Predictions of a model fitted to DFT (not calculations).

Crystal	Symmetry	System	Method	Remark	Result
crystalline HfTiN2 on amorphous ZrO2	-	-	ML-DFT-r2SCAN	a learned potential made the glass	unrelaxed work of separation 2.58 J/m²
Be2SnS3	Cc	-	ML-r²SCAN+rVV10	-	mean lattice thermal conductivity with one isotope of each element at 300 K by the Boltzmann equation in r2SCAN 6.7 W/(m K)
Ti2Mo3Al5	C2/m	Al–Mo antisite pair, charge: 0	ML-DFT-r2SCAN	-	energy to exchange two nearby atoms 0.82 eV
LaLu0.75In0.25O3/KSb0.25Ta0.75O3 interface grown on K0.5Na0.5TaO3(001)	-	-	an ML model of a dielectric-dependent hybrid with spin–orbit coupling	this method failed a lab check	hole barrier from the first layer into the second 0.85 eV
amorphous Ta65Hf16Ge12Si7 oxide	-	-	ML-r²SCAN+rVV10	a learned potential made the glass	formation energy -2.97 eV/atom
Cd11Ge2Te11	Pmm2	-	ML-r²SCAN+rVV10	-	bulk modulus 40.3 GPa
glassy Si0.82B0.15Ti0.03O0.94N0.65	-	-	ML-r²SCAN with HSE06's shift	a learned potential made the glass; this method failed a lab check	predicted Tauc gap 4.04 eV
crystalline SrTc–ZrO2 interface, with 4.5 O/nm² at the interface	-	-	ML-DFT-r2SCAN	a learned potential made the glass	unrelaxed work of separation 3.16 J/m²
SrRh2Se4	Pmmn	(010) surface, from the bulk band edges	ML-DFT-r2SCAN	-	ionization energy 2.78 eV
glassy Se37Te23As17Ge13Ga10	-	-	an ML model of a learned potential	-	density 4.72 g/cm³
MgS2	Pnnm	-	ML-DFT-r2SCAN	-	hole mass 0.89 m_e
Mg4NiBi	C2/c	-	ML-DFT-r2SCAN	-	energy of formation -0.13 eV/atom
glassy Te68Ge23Se9	-	-	ML-DFT-HSE06	a learned potential made the glass	predicted gap without tail states 1.34 eV
bilayer NbScTe4	-	-	ML-r²SCAN+rVV10	this method failed a lab check	work of separation 0.341 J/m²
Y (0001)–NbB (111) interface	-	-	ML-r²SCAN+rVV10	this method failed a lab check	work of separation 3.35 J/m²
glassy Mg38Te36Ge26	-	-	ML-r²SCAN+rVV10	a learned potential made the glass	formation energy -0.47 eV/atom
KThFe4	Pna2_1	-	ML-DFT-r2SCAN	-	shear modulus 17.3 GPa
SrTiO3	P21/m	at 300 K	ML-DFT-r2SCAN	-	isotopically pure lattice thermal conductivity 5.3 W/(m K)
Ta2ZnNiSn2	I-42d	-	ML-DFT-r2SCAN	-	shear modulus 75 GPa
La8NiRh2C	P2/m	(011) surface	ML-RPBE	-	adsorption energy of C by RPBE 1.99 eV
Na2Li	P4/nmm	(110) surface	ML-DFT-r2SCAN	-	work function 2.79 eV
TiTe2–1L BiOCl interface	-	-	ML-r²SCAN+rVV10 with HSE06 band edges	this method failed a lab check	electron barrier 0.31 eV
BaMg3Ga2Nb2O12	P42/mcm	neutral O vacancy, O-rich	ML-DFT-r2SCAN	-	defect formation energy 5.37 eV
I4/mmm Bi2O2Se(103) on P-4m2 AlGaAs2(100) [zincblende (110)], fit 4	-	-	ML-r²SCAN+rVV10 with HSE06 band edges	-	valence offset (film less substrate) -0.82 eV
amorphous SiO2/HfO2 with an oxide layer of 75% Tb and 25% Sn	-	-	ML-DFT-r2SCAN	a learned potential made the glass; this method failed a lab check; the HfO2 is largely crystalline	threshold shift -0.333 V
ScGa on top of Si (110), with interfacial Ga	-	-	ML-DFT-r2SCAN	-	interface energy 0.11 J/m²
CdBi3AsSe4	P1	-	ML-HSE06 with spin-orbit coupling where it matters, over all directions	-	mean electron mass 0.255 m_e
Fe4GaS8	F-43m	-	ML-PBEsol with spin–orbit coupling	-	phonon-limited resistivity at 300 K 134 μΩ cm
La3BiPO	P4mm	-	ML-r²SCAN+rVV10	-	predicted band gap 0.00 eV
MgGa2GeN4	I-42m	Ge vacancy	ML-DFT-HSE06	further charges may be stable	transition level above valence band (+1/0) 2.06 eV
Y2Cu2Ga3	C2/m	-	ML-OFR2	-	energy of formation -0.52 eV/atom
Ba2CBi	C2	neutral missing C atom (v_C), carbon chemical potential at its upper limit	ML-DFT-r2SCAN	-	defect formation energy 1.96 eV